tetragonal CrSr<sub>2</sub>GeN<sub>4</sub> in I-4, tetragonal by ML-DD-RSH-CAM with spin-orbit coupling → estimated energy band gap 2.40 eV
Al(001) on ZrO2(100) (polar orthorhombic hafnia structure) by ML-r²SCAN+rVV10 with HSE06 band edges → barrier height Φ<sub>Bn</sub> 1.05 eV
BiVSbO6 in C2/c by ML-r²SCAN+U → estimated energy band gap 0.96 eV
amorphous Si–Ta–Hf–O (28.9 at.% Si, 2.6 at.% Ta, 1.3 at.% Hf and 67.1 at.% O) by ML-r²SCAN+rVV10 (remark: a learned potential made the glass) → modulus of elasticity 67 GPa
orthorhombic ordered Hg<sub>0.25</sub>Cd<sub>0.75</sub>Se in Pmn2<sub>1</sub>, orthorhombic by ML-HSE06 hybrid DFT → optical dielectric constant 6.68
tetragonal CaTaSbIr<sub>2</sub> in I-4m2, tetragonal by ML-r2SCAN meta-GGA → ħω_p 2.95 eV
WZn on amorphous Al2O3 by ML-r2SCAN meta-GGA (remark: a learned potential made the glass) → unrelaxed W<sub>ad</sub> 1.03 J/m²
VZn2Ag in P4/mmm by ML-r2SCAN meta-GGA → bulk modulus B<sub>0</sub> 108 GPa
Al<sub>0.0625</sub>Ga<sub>0.9375</sub>As/GaAs heterojunction, pseudomorphic on Al<sub>0.375</sub>Ga<sub>0.625</sub>As(110) by ML-HSE06 + SOC (remark: this method failed a lab check) → valence band lineup (first layer measured from the second layer) -0.03 eV
tetragonal Pt<sub>4</sub>La<sub>6</sub>Ge<sub>3</sub> in I4/mcm, tetragonal by ML-r2SCAN meta-GGA → rigidity modulus 24.3 GPa
cubic SrBa<sub>2</sub>TeO<sub>6</sub> in Fm-3m, cubic, strontium antisite on the barium site (SrBa) by ML-r²SCAN with HSE06 band edges (remark: further charges may be stable) → ε(0/+) − E<sub>v</sub> 0.66 eV
monoclinic PdTi<sub>8</sub>O<sub>2</sub> in C2/m, monoclinic by ML-r2SCAN meta-GGA → heat of formation -1.17 eV/atom
Al<sub>0.0625</sub>Ga<sub>0.9375</sub>As<sub>0.4375</sub>Sb<sub>0.5625</sub>/In<sub>0.375</sub>Al<sub>0.625</sub>As<sub>0.875</sub>Sb<sub>0.125</sub> heterojunction, pseudomorphic on InP(001) by ML-HSE06 + SOC (remark: this method failed a lab check) → valence band lineup (first layer measured from the second layer) 0.57 eV
amorphous Al–Si–O–N (33.3 at.% Al, 7.3 at.% Si, 49.3 at.% O and 10.1 at.% N) by ML-r²SCAN+rVV10 (remark: a learned potential made the glass) → modulus of elasticity 162 GPa
BePd in contact with InAs(110) by ML-r2SCAN meta-GGA → specific interface energy γ<sub>i</sub> 0.79 J/m²
orthorhombic AlLiO<sub>2</sub> in Cmme, orthorhombic by ML-r2SCAN meta-GGA (remark: without LO-TO splitting) → highest optical phonon frequency at Γ 886 1/cm
orthorhombic SnCu<sub>4</sub>Te<sub>4</sub> in Pmmm, orthorhombic by ML-r²SCAN+rVV10 → ħω_p 2.05 eV
trigonal BiGa<sub>2</sub>Ca<sub>2</sub> in P3m1, trigonal by ML-r²SCAN+rVV10 → ħω_p 3.10 eV
YBi3B7AsO18 in P2/c by ML-r2SCAN meta-GGA → optical dielectric constant 3.81
Al<sub>0.9375</sub>Ga<sub>0.0625</sub>As<sub>0.3125</sub>Sb<sub>0.6875</sub>/InAs<sub>0.1875</sub>P<sub>0.8125</sub> heterojunction, pseudomorphic on AlAs<sub>0.25</sub>Sb<sub>0.75</sub>(001) by ML-HSE06 + SOC (remark: this method failed a lab check) → valence band lineup (first layer measured from the second layer) 0.34 eV
trigonal HfS<sub>2</sub>(0001)/tetragonal Pb<sub>2</sub>ZrTiO<sub>6</sub>(110) [perovskite (100)] by ML-r²SCAN+rVV10 (remark: this method failed a lab check) → W<sub>sep</sub> 0.46 J/m²
triclinic Hf<sub>3</sub>CeO<sub>8</sub> in P1, triclinic by ML-PBE0 → total (electronic + ionic) dielectric constant 24.9
amorphous Si79Al12Zn9 oxide by ML-r²SCAN with HSE06's shift (remark: a learned potential made the glass; this method failed a lab check) → estimated optical gap E<sub>opt</sub> from Tauc extrapolation 5.93 eV
monolayer SnSe2 on Al(100) by ML-r²SCAN+rVV10 → work per unit area to rigidly separate the interface 5.86 J/m²
rhombohedral Sc<sub>8</sub>C<sub>3</sub>P<sub>4</sub> in R-3m, rhombohedral by ML-r2SCAN meta-GGA → bulk modulus B<sub>0</sub> 108 GPa
Y2Ni3RuSi4 in P-4m2 by ML-r2SCAN meta-GGA → bulk modulus B<sub>0</sub> 156 GPa
rhombohedral In<sub>2</sub>TaCa<sub>11</sub>N<sub>11</sub> in R3, rhombohedral by ML-HSE06 hybrid DFT → estimated energy band gap 2.29 eV
monoclinic Nd<sub>15</sub>GdO<sub>24</sub> in C2, monoclinic by ML-r²SCAN and HSE06 → total (electronic + ionic) dielectric constant 14.0
amorphous SiO<sub>2</sub>/HfO<sub>2</sub> interface modified by an oxide layer of 75 at.% Ba and 25 at.% Na on a cation basis by ML-r2SCAN meta-GGA (remark: a learned potential made the glass; this method failed a lab check; the HfO2 is largely crystalline) → shift in threshold voltage -1.452 V
monoclinic ordered Cs<sub>3</sub>CdBr<sub>1.5</sub>Cl<sub>3.5</sub> in Pm, monoclinic, (001) facet by ML-r²SCAN+rVV10 → E<sub>surf</sub> 0.20 J/m²
Zn<sub>0.5625</sub>Mg<sub>0.4375</sub>S<sub>0.75</sub>Te<sub>0.25</sub>/MgS heterojunction, pseudomorphic on GaAs(001) by ML-HSE06 + SOC (remark: this method failed a lab check) → valence band lineup (first layer measured from the second layer) 1.72 eV
cubic Ge<sub>7</sub>PF<sub>32</sub> in I-43m, cubic, (111) facet by ML-r2SCAN meta-GGA → E<sub>surf</sub> 0.04 J/m²